Estimated by a model fitted to DFT

## Ga1 N1, Ba_Ga–C_Ga pair
ML-predicted HSE results
E_bind (Ba_Ga[+] + C_Ga[+] → (Ba_Ga–C_Ga)[2+], positive means attraction): 1.39 eV

## Si, Pd_Si–Se_Si pair
ML-HSE results
E_bind (Pd_Si[0] + Se_Si[+] → (Pd_Si–Se_Si)[+], positive means attraction): 1.34 eV

## O3 Sc2 [Ia-3], migration of the germanium interstitial, bixbyite, charge state +2
surrogate HSE results
migration barrier: 1.64 eV

## Ge, In_Ge–Na_Ge pair
estimated HSE results
E_bind (In_Ge[-] + Na_Ge[+] → (In_Ge–Na_Ge)[0], positive means attraction): 1.08 eV